Properties predicted by machine learning for possibly hypothetical materials:

formula  symmetry  functional  work function [eV]
(010)-oriented NaORa$_{3}$ surface  Amm2  ML-r²SCAN  2.27